Surrogate-model predictions

{"compound": "P21/c Pd7Se2 (001) on a Pm-3m ThTe (110) substrate", "method": "surrogate r²SCAN+rVV10", "interface separation energy [J/m^2]": 3.27}
{"compound": "P-3m1 Ti2O (0001) on a Pnnm OsP2 (010) substrate", "method": "surrogate r²SCAN+rVV10", "remark": "this method failed a lab check: work of separation", "interface separation energy [J/m^2]": 5.61}
{"compound": "C2/m CuNbO3 (110) on a F-43m InSb (100) substrate", "method": "surrogate r²SCAN+rVV10", "interface separation energy [J/m^2]": 0.89}
{"compound": "P6322 Ni3N (10-11) on a R-3c Fe2O3 (0001) substrate", "method": "surrogate r²SCAN+rVV10", "remark": "this method failed a lab check: work of separation", "interface separation energy [J/m^2]": 2.53}
{"compound": "Ce (001)/β-YF3-type YF3 (001)", "method": "surrogate r²SCAN+rVV10", "remark": "this method failed a lab check: a work of adhesion's change between two substrates", "work of interfacial separation per unit area [J/m^2]": 1.28}
{"compound": "P63mc BeO (11-20) on a Fm-3m Li2Te (110) substrate", "method": "surrogate r²SCAN+rVV10", "interface separation energy [J/m^2]": 0.29}
{"compound": "Li (110)/Al-terminated 211 MAX-type Ta2AlC (0001)", "method": "surrogate r²SCAN+rVV10", "remark": "this method has passed no lab check, and failed one on pairs that react", "work of interfacial separation per unit area [J/m^2]": 1.94}
{"compound": "Pm-3m HoMg(110) on P21/c Co2Al9(001)", "method": "surrogate r²SCAN+rVV10", "interface separation energy [J/m^2]": 2.64}
{"compound": "Cmcm SrSn (010) on an I4/mcm Mo5Si3 (110) substrate", "method": "surrogate r²SCAN+rVV10", "interface separation energy [J/m^2]": 1.35}
{"compound": "P42/mnm RuO2 (101) on a C2/m Al2O3 (100) substrate", "method": "surrogate r²SCAN+rVV10", "remark": "this method failed a lab check: work of separation", "interface separation energy [J/m^2]": 1.13}
{"compound": "Pbcm CaNb2O4 (100) on a Fm-3m NiO (100) substrate", "method": "surrogate r²SCAN+rVV10", "interface separation energy [J/m^2]": 1.19}
{"compound": "P4/mmm TaRu (110) on a P43212 Y2Ge2O7 (100) substrate", "method": "surrogate r²SCAN+rVV10", "remark": "this method failed a lab check: work of separation", "interface separation energy [J/m^2]": 2.48}
{"compound": "Pnma ZrGe (001) on a C2/m Y2Si2O7 (110) substrate", "method": "surrogate r²SCAN+rVV10", "remark": "this method failed a lab check: work of separation", "interface separation energy [J/m^2]": 1.16}
{"compound": "Pn-3m SiC2N4 (111) on an I4/mmm Ca4As2O (101) substrate", "method": "surrogate r²SCAN+rVV10", "interface separation energy [J/m^2]": 1.59}
{"compound": "Pm-3m ThTe (111) on an Im-3m K (110) substrate", "method": "surrogate r²SCAN+rVV10", "interface separation energy [J/m^2]": 0.62}
{"compound": "Ru (0001)/SiO2 (110) (rutile type)", "method": "surrogate r²SCAN+rVV10", "remark": "this method failed a lab check: a work of adhesion's change between two substrates", "work of interfacial separation per unit area [J/m^2]": 1.18}